Q: What does ML-r2SCAN give for MnCr2Ni13Sb4As2 (Pmm2)?
A: The interband ε2 (0.75 eV) is 49.2.

Task: estimate the ML-r2SCAN result for TbScPd4Zn2 (R-3m).
Answer: interband ε2 (0.75 eV) 35.5

Q: What does ML-r2SCAN give for Sr<sub>5</sub>PdIn<sub>4</sub> (No. 123)?
A: The interband ε2 (0.75 eV) is 27.8.

Task: estimate the ML-r2SCAN result for CaIn<sub>4</sub>Sn<sub>2</sub> (No. 136).
Answer: interband ε2 (0.75 eV) 92

Q: What does ML-r2SCAN give for Ca2In4Ga3Al (P-4m2)?
A: The interband ε2 (0.75 eV) is 23.6.

Task: estimate the ML-r2SCAN result for ZrGeAl (No. 187).
Answer: interband ε2 (0.75 eV) 29.7

Q: What does ML-r2SCAN give for Sr<sub>6</sub>Mg<sub>4</sub>Ga<sub>3</sub>Ge<sub>9</sub>Pd<sub>8</sub> (No. 187)?
A: The interband ε2 (0.75 eV) is 35.4.

Task: estimate the ML-r2SCAN result for Ta6Co3NiAs8Pd4 (I4mm).
Answer: interband ε2 (0.75 eV) 40.1

Task: estimate the ML-r2SCAN result for NiPdGe (No. 129).
Answer: interband ε2 (0.75 eV) 32.8

Task: estimate the ML-r2SCAN result for ordered Ta<sub>0.5</sub>Nb<sub>0.5</sub>Mo (No. 216).
Answer: interband ε2 (0.75 eV) 32.8

Task: estimate the ML-r2SCAN result for ZrPtGe (No. 3).
Answer: interband ε2 (0.75 eV) 17.4

Task: estimate the ML-r2SCAN result for La<sub>3</sub>Nd<sub>4</sub>Al<sub>5</sub>Pt<sub>3</sub>Rh<sub>7</sub> (No. 111).
Answer: interband ε2 (0.75 eV) 44.9

Q: What does ML-r2SCAN give for Al2BiIr2 (Immm)?
A: The interband ε2 (0.75 eV) is 26.6.

Q: What does ML-r2SCAN give for YRhFeAu (No. 47)?
A: The interband ε2 (0.75 eV) is 29.1.

Task: estimate the ML-r2SCAN result for Ca<sub>2</sub>PdTa (No. 38).
Answer: interband ε2 (0.75 eV) 34.8

Q: What does ML-r2SCAN give for Mg<sub>3</sub>AuGa (No. 12)?
A: The interband ε2 (0.75 eV) is 56.

Task: estimate the ML-r²SCAN+rVV10 result for BeInP2 (I-42d).
Answer: interband ε2 (0.75 eV) 11.5

Task: estimate the ML-r2SCAN result for La2Ga5Zn5 (Pmmm).
Answer: interband ε2 (0.75 eV) 55

Q: What does ML-r2SCAN give for La<sub>2</sub>Sr<sub>2</sub>Au (No. 47)?
A: The interband ε2 (0.75 eV) is 39.7.

Task: estimate the ML-r2SCAN result for Mg<sub>6</sub>Fe<sub>3</sub>Ag<sub>3</sub>CN<sub>2</sub> (No. 123).
Answer: interband ε2 (0.75 eV) 36.9

Task: estimate the ML-r2SCAN result for DyNd13 (Fm-3c).
Answer: interband ε2 (0.75 eV) 54

Q: What does ML-r2SCAN give for Ca<sub>2</sub>Ir<sub>4</sub>InGe<sub>3</sub> (No. 115)?
A: The interband ε2 (0.75 eV) is 42.5.

Task: estimate the ML-r2SCAN result for SrAu<sub>4</sub>Ga (No. 63).
Answer: interband ε2 (0.75 eV) 66

Task: estimate the ML-r2SCAN result for Ce3NdMnCo6Si7 (P4/nmm).
Answer: interband ε2 (0.75 eV) 42.0

Task: estimate the ML-r2SCAN result for V<sub>2</sub>Mo<sub>3</sub>As<sub>4</sub> (No. 8).
Answer: interband ε2 (0.75 eV) 41.7

Q: What does ML-r2SCAN give for Ti<sub>6</sub>Ga<sub>2</sub>Re<sub>3</sub>GeN (No. 164)?
A: The interband ε2 (0.75 eV) is 36.9.

Q: What does ML-r2SCAN give for ScNi<sub>4</sub>Sn (No. 216)?
A: The interband ε2 (0.75 eV) is 52.

Task: estimate the ML-r²SCAN+rVV10 result for TaNbVGa<sub>2</sub>S<sub>6</sub> (No. 155).
Answer: interband ε2 (0.75 eV) 4.13

Q: What does ML-r2SCAN give for Sr<sub>2</sub>Cu<sub>3</sub>Pt<sub>5</sub> (No. 115)?
A: The interband ε2 (0.75 eV) is 38.8.

Task: estimate the ML-r2SCAN result for Sc<sub>2</sub>Mg<sub>2</sub>CuAu<sub>2</sub>Ni (No. 115).
Answer: interband ε2 (0.75 eV) 42.3

Task: estimate the ML-r2SCAN result for Mn<sub>3</sub>GaH (No. 99).
Answer: interband ε2 (0.75 eV) 34.1

Q: What does ML-r2SCAN give for Y<sub>9</sub>Hf<sub>3</sub>Sc<sub>12</sub>Zn<sub>3</sub>Pd (No. 6)?
A: The interband ε2 (0.75 eV) is 46.0.